Rough figures, taken from calculations and perturbed at random

Within approximate HSE06, mobile interstitial Au [+3] in HfO2 in P21/c (monoclinic) is found to have a migration barrier (in all three dimensions) of 3.67 eV.